Properties predicted by machine learning for known or invented materials (not first-principles results)

[ML-DFT-r2SCAN] orthorhombic CaNd2O4 [Pnma], 300 K: median phonon scattering time for heat-carrying modes = 2.8 ps
[ML-r²SCAN+rVV10] orthorhombic Ba5P6Sn2 [Pbam], 300 K: median phonon scattering time for heat-carrying modes = 17 ps